Machine-learning estimates, not calculations

Q: What does ML-r2SCAN+rVV10 give for P-31m Ta2N(10-10) on P-1 HfZrO4(001) [baddeleyite (001)] (remark: this method failed a lab check: work of separation)?
A: The work of separation is 3.1 J/m².

Task: estimate the ML-r2SCAN+rVV10 result for P21/c Ba3As14(010) covered by Cmcm NiB(110) (remark: this method failed a lab check: work of separation).
Answer: work of separation 1.31 J/m²

Task: estimate the ML-r2SCAN+rVV10 result for TiAl(101) on ZrSi2(001) (C49 structure) (remark: this method has passed no lab check, and failed one on pairs that react).
Answer: work of separation 3.13 J/m²

Q: What does ML-r2SCAN+rVV10 give for Pm-3m PbTiO3(110) covered by Amm2 KNbO3(010)?
A: The work of separation is 2.53 J/m².

Q: What does ML-r2SCAN+rVV10 give for Pm-3m ScPd3(110) covered by P4/mcc NbTe4(110)?
A: The work of separation is 2.1 J/m².

Q: What does ML-r2SCAN+rVV10 give for Fm-3m KF(100) on P-4m2 AlInAs2(001) [zincblende (100)]?
A: The work of separation is 0.41 J/m².

Q: What does ML-r2SCAN+rVV10 give for P63/mmc CuS(0001) on R-3m NaScO2(0001) (remark: this method failed a lab check: work of separation)?
A: The work of separation is 0.74 J/m².

Task: estimate the ML-r2SCAN+rVV10 result for Pmc21 AlInN2(010) [wurtzite (10-10)] covered by R-3 MgPSe3(0001).
Answer: work of separation 0.52 J/m²

Task: estimate the ML-r2SCAN+rVV10 result for Fm-3m NdSb(100) on Pm-3m YbIn(111).
Answer: work of separation 1.29 J/m²

Task: estimate the ML-r2SCAN+rVV10 result for I-42d MgSiAs2(100) covered by Cmce Ga(111) (remark: this method failed a lab check: work of separation).
Answer: work of separation 1.3 J/m²

Q: What does ML-r2SCAN+rVV10 give for P63/mmc NiAs(10-11) on F-43m NiMnSb(111)?
A: The work of separation is 3.12 J/m².

Q: What does ML-r2SCAN+rVV10 give for Fm-3m Cu(111) covered by Pm-3m HoHg(100)?
A: The work of separation is 2.96 J/m².